{"compound": "Mn5Se", "space_group": "Cmmm", "method": "ML-r2SCAN", "plasmonic quality factor −ε1/ε2 at 633 nm": 0.02}